Rough figures, taken from calculations and perturbed at random.

The approximate r2SCAN+rVV10 data give the work of interfacial separation for I4/mmm TiAl3(101) on P-4m2 HgCdTe2(001) [zincblende (100)] (remark: this method failed a lab check: work of separation) as about 0.95 J/m².
The short answer is that the approximate r2SCAN+rVV10 work of separation (WoS) for an Ir (111) coating on berlinite-structured AlPO4 (10−12) (remark: this method failed a lab check: a work of adhesion's change between two substrates) is 0.74 J/m².
Note that the approximate r2SCAN+rVV10 work of interfacial separation for a tetragonal ZnGeP2 (100)/α-CdP2 (100) stack is 1.53 J/m².
Within the approximate r2SCAN+rVV10 approximation, the work of interfacial separation for a cubic MnSe (100)/cubic C (100) stack takes the value 3.38 J/m².
In the case of a rhombohedral ZnGeO3 (0001)/rhombohedral CaCO3 (0001) stack, the work of interfacial separation from approximate r2SCAN+rVV10 is about 1.34 J/m².
For an orthorhombic Ag3Sn (001)/cubic HfRu (100) stack, approximate r2SCAN+rVV10 gives the work of interfacial separation as about 2.78 J/m².
Our approximate r2SCAN+rVV10 estimate of the work of interfacial separation for a cubic LaPd3 (110)/tetragonal Ca2ZnN2 (001) stack (remark: this method failed a lab check: work of separation) is 1.84 J/m².
With approximate r2SCAN+rVV10, the work of interfacial separation for a rhombohedral BiI3 (01-12)/tetragonal BaSrTi2O6 (110) [perovskite (100)] stack is 0.91 J/m².
For the work of interfacial separation for Pm-3m NiAl(110) on Fm-3m PbF2(110) (remark: this method failed a lab check: work of separation), the approximate r2SCAN+rVV10 value is 1.80 J/m².
